Machine-learning estimates, not calculations

formula  theory  work of separation [J/m²]
Ir(111) on top of Pd₂Si(0001)  ML-predicted r2SCAN+rVV10  4.01
P6/mmm HfB2(10-11) on I4/mmm In(110)  ML-predicted r2SCAN+rVV10  1.84